Machine-learning estimates, not calculations

Task: estimate the estimated HSE06 result for the Lu-on-Hf substitution and the N interstitial on neighbouring sites in monoclinic HfO2 (P21/c) (remark: shallow levels aren't counted).
Answer: -1/-2 ionization level above the VBM 2.87 eV

Q: What does surrogate HSE06 give for Ca on Al's site next to Sb on Al's site in α-Al2O3 (remark: shallow levels aren't counted)?
A: The -1/-3 thermodynamic level (from VBM) is 7.27 eV.

Q: What does ML-r2SCAN give for diffusion of interstitial vanadium in tetragonal ZrO2 (P4_2/nmc) (neutral charge state)?
A: The migration barrier is 1.73 eV.

Q: What does surrogate HSE06 give for an O interstitial beside Sc on the Si site in 4H-SiC?
A: The complex binding energy, Sc_Si(-1) + O_i(0) → Sc_Si–O_i(-1) is 0.73 eV.

Q: What does ML-predicted HSE06 give for a single Pt atom replacing Si paired with the Fe interstitial at nearest-neighbour distance in diamond cubic Si (Fd-3m) (remark: shallow levels aren't counted)?
A: The transition level below conduction band (+1/0) is 0.68 eV.

Task: estimate the estimated HSE06 result for a vacant nitrogen site next to a nitrogen vacancy in wurtzite GaN (P63mc) (remark: shallow levels aren't counted).
Answer: +4/+2 level, VBM-referenced 0.1 eV